Output of a DFT surrogate for known or invented materials (not calculations)

With ML-r²SCAN+rVV10, we obtain for CaMnBeP₂ in P2₁/c, monoclinic a zero-point energy of 50.1 meV per atom.